Estimates for ideal, clean interfaces

## film of TaB(111) (Cmcm) on AuZn(100) (Pm-3m)
ML-predicted r2SCAN+rVV10 results
interface separation energy: 3.19 J/m^2

## P63/mmc AuSn(10-11) on R-3c TeO3(10-11)
ML-predicted r2SCAN+rVV10 results
remark: this method failed a lab check: work of separation
interface separation energy: 2.54 J/m^2

## Fm-3m NbN(100) on P-4m2 InGaP2(001) [zincblende (100)]
ML-predicted r2SCAN+rVV10 results
remark: this method failed a lab check: work of separation
interface separation energy: 0.99 J/m^2

## film of CuInSe2(103) (I-42d) on CsAu(110) (Pm-3m)
ML-predicted r2SCAN+rVV10 results
interface separation energy: 0.61 J/m^2

## film of SrAg5(0001) (P6/mmm) on PtGe2(010) (Pnnm)
ML-predicted r2SCAN+rVV10 results
interface separation energy: 1.83 J/m^2

## R-3m Pt2Te3(0001) on P21/m V2O5(001)
ML-predicted r2SCAN+rVV10 results
remark: this method failed a lab check: work of separation
interface separation energy: 0.35 J/m^2

## Pm-3m HoHg(100) on Cmcm ZrSi2(021)
ML-predicted r2SCAN+rVV10 results
interface separation energy: 2.88 J/m^2

## film of Ge(111) (Fd-3m) on LiBr(110) (Fm-3m)
ML-predicted r2SCAN+rVV10 results
interface separation energy: 0.46 J/m^2

## R-3m B(11-20) on P63mc BeO(10-10)
ML-predicted r2SCAN+rVV10 results
interface separation energy: 1.4 J/m^2

## film of TiN(100) (Fm-3m) on InTe(110) (Fm-3m)
ML-predicted r2SCAN+rVV10 results
interface separation energy: 0.98 J/m^2

## film of V8N(100) (P4_2/mnm) on Ti5Se4(100) (I4/m)
ML-predicted r2SCAN+rVV10 results
interface separation energy: 2.34 J/m^2

## film of GdScO3(100) (Pnma) on LaFeO3(100) (Pnma)
ML-predicted r2SCAN+rVV10 results
interface separation energy: 3.08 J/m^2

## P6/mmm TiB2(0001) on Pnma MoO3(100)
ML-predicted r2SCAN+rVV10 results
remark: this method failed a lab check: work of separation
interface separation energy: 4.8 J/m^2

## Co(0001) on MgAl2O4(001) (spinel structure)
ML-predicted r2SCAN+rVV10 results
remark: this method failed a lab check: a work of adhesion's change between two substrates
work of interfacial separation per unit area: 0.99 J/m^2

## film of CaSnF6(01-12) (R-3) on MgB7(001) (Imma)
ML-predicted r2SCAN+rVV10 results
interface separation energy: 2.28 J/m^2

## film of ZrSi2(010) (Cmcm) on ZnAl2S4(100) (Fd-3m)
ML-predicted r2SCAN+rVV10 results
remark: this method failed a lab check: work of separation
interface separation energy: 1.97 J/m^2

## film of TiAl(001) (P4/mmm) on Ge(100) (Fd-3m)
ML-predicted r2SCAN+rVV10 results
remark: this method failed a lab check: work of separation
interface separation energy: 4.04 J/m^2

## Pm-3m SrZrO3(100) on P42/mnm MgH2(100)
ML-predicted r2SCAN+rVV10 results
interface separation energy: 1.12 J/m^2

## film of MoN(10-11) (P6_3mc) on Xe(111) (Fm-3m)
ML-predicted r2SCAN+rVV10 results
remark: this method failed a lab check: work of separation
interface separation energy: 0.43 J/m^2

## Na(110) in contact with C54-structured TiSi2(010)
ML-predicted r2SCAN+rVV10 results
remark: this method has passed no lab check, and failed one on pairs that react
work of interfacial separation per unit area: 1.19 J/m^2

## film of V3B2(110) (P4/mbm) on NiS(11-20) (R3m)
ML-predicted r2SCAN+rVV10 results
interface separation energy: 4.79 J/m^2

## film of Ta(110) (Im-3m) on PdSb2(110) (Pa-3)
ML-predicted r2SCAN+rVV10 results
interface separation energy: 3.37 J/m^2

## film of Mo(110) (Im-3m) on CaSO4(001) (Cmcm)
ML-predicted r2SCAN+rVV10 results
remark: this method failed a lab check: work of separation
interface separation energy: 0.62 J/m^2

## film of In(001) (I4/mmm) on Si2CN4(100) (Aea2)
ML-predicted r2SCAN+rVV10 results
remark: this method failed a lab check: work of separation
interface separation energy: 0.96 J/m^2

## film of CdS(110) (F-43m) on LiAlSi(110) (F-43m)
ML-predicted r2SCAN+rVV10 results
interface separation energy: 1.63 J/m^2

## film of LiBr(100) (Fm-3m) on NaMgAs(001) (P4/nmm)
ML-predicted r2SCAN+rVV10 results
interface separation energy: 0.28 J/m^2

## P-421c Pd4S(110) on P4/mmm MnIr(110)
ML-predicted r2SCAN+rVV10 results
interface separation energy: 4.02 J/m^2

## film of CaTiO3(100) (Pnma) on CaPtO3(110) (Cmcm)
ML-predicted r2SCAN+rVV10 results
interface separation energy: 3.37 J/m^2

## Pt(111) on Mo2C(111) (ζ-Fe2N structure)
ML-predicted r2SCAN+rVV10 results
remark: this method has passed no lab check, and failed one on pairs that react
work of interfacial separation per unit area: 4.02 J/m^2

## film of Nb3Au(100) (Pm-3n) on CaAg(001) (Cmcm)
ML-predicted r2SCAN+rVV10 results
interface separation energy: 2.28 J/m^2

## film of Al(100) (Fm-3m) on Sc5Si3(10-10) (P6_3/mcm)
ML-predicted r2SCAN+rVV10 results
interface separation energy: 2.57 J/m^2

## Al(001) in contact with polar orthorhombic hafnia-structured HfO2(110)
ML-predicted r2SCAN+rVV10 results
remark: this method failed a lab check: a work of adhesion's change between two substrates
work of interfacial separation per unit area: 1.58 J/m^2